Surrogate-model predictions (not first-principles results)

Mg12Mn5Cu3N10 (P4/mmm) | ML-r²SCAN | predicted energy band gap: 0.00 eV
silicon dicarbodiimide (Pn-3m) | ML-r²SCAN | predicted energy band gap: 4.77 eV
TlMg7Be8S16 (P-4) | ML-r²SCAN | predicted energy band gap: 0.37 eV
NaBe2H3(GaH4)2 (I-4) | ML-r²SCAN | predicted energy band gap: 5.08 eV